Predictions of a model fitted to DFT for real and hypothetical materials (not first-principles results).

Compound  Symmetry  Functional  Valence band DOS mass [m_0]
NaTl2PuCl6  C2/m  ML-r2SCAN+U+rVV10  18
Li2Mg22N7F25  Amm2  ML-r2SCAN+rVV10  5
Na3VS4  I-4  ML-DFT-r2SCAN  4
Cs2Sr4Ca2AgAs5  Fm-3m  ML-r2SCAN+rVV10  5
K5Na5Ag2Te2O4  P4/mmm  ML-r2SCAN+rVV10  4
NaAm(CO3)2  C2/c  ML-DFT-r2SCAN  11
Na2FeF5  Pnma  ML-r2SCAN+U  17
La3ReO4(OH)2  P2_1/m  ML-DFT-r2SCAN  8
LuP6Se11  R3  ML-r2SCAN+rVV10  6
Ho3CuSiTe7  P6_3  ML-DFT-r2SCAN  1.3
Cs2Cd2Ge3P6  P4/nmm  ML-r2SCAN+rVV10  1.6
Na3AlO3  P-1  ML-DFT-r2SCAN  16